At the ML-r2SCAN meta-GGA level, La2 O6 Sb1 Sc1 [#148] shows an estimated band gap of 2.73 eV. According to ML-r2SCAN+rVV10, Cr1 Rh1 S4 Se3 Si2 [#8] has an estimated band gap of 0.97 eV. According to ML-r2SCAN meta-GGA, Sc2PdGa [P4/mmm] has an estimated band gap of 0.00 eV. According to ML-r2SCAN meta-GGA, Ti2TaNb [F-43m] has an estimated band gap of 0.00 eV. At the ML-r2SCAN+U level, F6 Li3 Sc1 [#11] shows an estimated band gap of 7.21 eV. According to ML-r2SCAN+U+rVV10, O13 Si4 Sn4 [#2] has an estimated band gap of 2.85 eV. At the ML-r2SCAN+rVV10 level, Br3 Ge1 Rb1 [#33] shows an estimated band gap of 2.15 eV. According to ML-r2SCAN+rVV10, Br4 Gd1 Li1 [#13] has an estimated band gap of 3.09 eV. According to ML-r2SCAN meta-GGA, In3 La4 Rh1 [#160] has an estimated band gap of 0.00 eV. According to ML-r2SCAN meta-GGA, Al2 Cu4 Mn1 Ti1 [#123] has an estimated band gap of 0.00 eV. At the ML-r2SCAN meta-GGA level, Fe4 P2 Sb10 Th1 [#47] shows an estimated band gap of 0.00 eV. According to ML-r2SCAN meta-GGA, Mn1 Zr2 [#31] has an estimated band gap of 0.00 eV. At the ML-r2SCAN meta-GGA level, Au5 Cu4 Pt1 [#123] shows an estimated band gap of 0.00 eV. At the ML-r2SCAN meta-GGA level, As2 C3 Mg1 Si1 [#62] shows an estimated band gap of 0.95 eV. At the ML-r2SCAN meta-GGA level, AgSnO(AsO4) [C2/c] shows an estimated band gap of 1.11 eV. At the ML-r2SCAN+U level, Li2UWO6 [P21/c] shows an estimated band gap of 0.90 eV.